Task: estimate the ML-r²SCAN+rVV10 result for the GeSe2 bilayer (remark: this method failed a lab check).
Answer: separation work 0.262 J/m2

Task: estimate the ML-r2SCAN result for the (10-12) surface of SrBa2As2 (space group P-3m1).
Answer: E_surf 0.47 J/m2

Task: estimate the ML-r2SCAN result for a solid solution of barium in rhodium at a temperature of 500 K.
Answer: ΔG_seg at grain boundaries -2.18 eV

Q: What does ML-r2SCAN give for a (010)-oriented surface of Ag3AsS4 (space group Pmn21) (from the bulk band edges)?
A: The ionization potential (IP) is 5.77 eV.

Q: What does ML-HSE06 give for Sc2Y3B5Se15 (space group P21/m)?
A: The high-frequency dielectric constant is 6.97.

Q: What does ML-r²SCAN+rVV10 with HSE06 band edges give for the Ni(111)–cubic perovskite-structured KTaO3(110) interface?
A: The E_c − E_F at the interface is -0.20 eV.

Q: What does ML-r2SCAN give for CaLi2SiO4 (space group P63/mmc)?
A: The bulk modulus K is 97 GPa.

Q: What does ML-r²SCAN+U give for MoAlBa2O6 (space group C2/m)?
A: The formation energy is -2.95 eV atom⁻¹.

Q: What does ML-r²SCAN+rVV10 give for the Fe2P-type Pd2Si(11-21)/kesterite-type Cu2ZnSnS4(100) interface (remark: this method failed a lab check)?
A: The interface separation energy is 1.46 J/m2.

Q: What does ML-r²SCAN+rVV10 give for the interchange of one Br atom and one Y atom in YBr3 (space group Cmcm) (charge: 0)?
A: The ΔE for site exchange of a nearby atom pair is 5.37 eV.

Task: estimate the ML model of a dielectric-dependent hybrid+SOC result for SrZr0.5Hf0.5O3/LaScO3 on PbHfO3(001) (remark: this method failed a lab check).
Answer: band offset VBM(first layer) − VBM(second layer) -0.52 eV

Task: estimate the ML-r2SCAN result for PuNa2Rb3O6 (space group P1).
Answer: conduction-band effective mass 24.2 m_e

Q: What does ML-r2SCAN give for CoAg2F4 (space group I4/mmm)?
A: The predicted band gap E_g is 0.47 eV.

Q: What does ML-r2SCAN give for Sr2AlPdC6 (space group P2/m)?
A: The shear modulus is 44.7 GPa.

Task: estimate the ML-HSE06+SOC result for the InAs0.8125P0.1875/Al0.375Ga0.625Sb heterojunction on a (001) AlSb substrate (remark: this method failed a lab check).
Answer: band offset VBM(first layer) − VBM(second layer) -0.40 eV

Task: estimate the ML-r²SCAN0 result for ZnB2O4 (space group Pccn) (remark: without LO-TO splitting).
Answer: maximum zone-center phonon frequency (no LO-TO splitting) 1265 cm⁻¹

Task: estimate the ML-r²SCAN+rVV10 result for the Nb2CSe2 bilayer (remark: this method failed a lab check).
Answer: separation work 0.386 J/m2

Q: What does ML-r2SCAN give for AgTePdSe2 (space group P-1)?
A: The formation energy is -0.20 eV atom⁻¹.

Q: What does ML-r²SCAN+rVV10 with HSE06 band edges give for loellingite FeAs2(101) grown on hexagonal WS2(0001)?
A: The band offset VBM(film) − VBM(substrate) is 0.15 eV.

Task: estimate the ML-r2SCAN result for ZrO2 with an Al metal gate, with 7 interfacial O atoms per nm² (remark: a learned potential made the glass).
Answer: work per unit area to separate the interface without relaxation 3.60 J/m2

Task: estimate the ML-HSE06 result for BiBa2LiO4 (space group Pmmn).
Answer: predicted band gap E_g 2.86 eV

Q: What does ML-r2SCAN give for YHgS2 (space group R-3m)?
A: The κ_L (avg., isotopically pure, 300 K, r2SCAN-BTE) is 2.96 W m⁻¹ K⁻¹.

Task: estimate the ML-r²SCAN+rVV10 result for ZnMg6K3FrSb6 (space group P-1).
Answer: valence-band hole effective mass 0.76 m_e

Task: estimate the ML-r²SCAN+rVV10 with HSE06 band edges result for cubic HfRu(100) on top of cubic Ge(100) (remark: this method failed a lab check).
Answer: E_c − E_F at the interface 0.61 eV

Q: What does ML-r²SCAN+rVV10 give for C20H14Cl2N2 (space group C2)?
A: The conduction-band effective mass is 4.9 m_e.

Q: What does ML-r²SCAN+rVV10 with HSE06 band edges give for Sb(0001) on Li2CO3(001) (zabuyelite structure)?
A: The E_c − E_F at the interface is 4.08 eV.

Q: What does ML-r2SCAN give for Cd3SeS2 (space group Cmc21)?
A: The high-frequency dielectric constant ε_∞ (r2SCAN) is 5.74.

Task: estimate the ML-r2SCAN result for NbNaO2F2 (space group Pnma).
Answer: predicted band gap E_g 3.54 eV

Task: estimate the ML-r²SCAN+rVV10 with HSE06 band edges result for trigonal MgBr2(0001) grown on monoclinic Zn3Mo2O9(10-2).
Answer: band offset VBM(film) − VBM(substrate) -0.56 eV

Task: estimate the ML-HSE06 result for Mg_{Y} in AgYTe2 (space group P-421m) (remark: further charges may be stable).
Answer: trap level E_t − E_v (+1/0) 0.01 eV

Q: What does ML-r2SCAN give for MoTa2Ti3 (space group P-1)?
A: The plasma frequency is 3.30 eV.

Q: What does ML-r2SCAN give for the CaBi2/GaAs(001) contact?
A: The specific interfacial energy is -0.18 J/m2.